Platinum on the titanium site (Pt$_{Ti}$) in Ti$_{3}$O$_{3}$N$_{2}$ (Cm, no. 8) was studied in ML-r²SCAN with HSE06 band edges (remark: further charges may be stable), where its transition level above valence band (0/-1) equals 2.23 eV.
Within ML-r²SCAN and r²SCAN+rVV10, ZnIO$_{3}$·H$_{2}$O (P2$_{1}$/c, no. 14) is found to have an electronic permittivity of 3.51.
Within ML-r²SCAN+rVV10, OsSe$_{2}$Cl$_{12}$ (Fdd2, no. 43) is found to have an electron effective mass of 15.4 electron masses.
The (110) surface plane of calcium thiosilicate (Ama2, no. 40) was studied in ML-r²SCAN+rVV10, where its ionization energy equals 6.52 eV.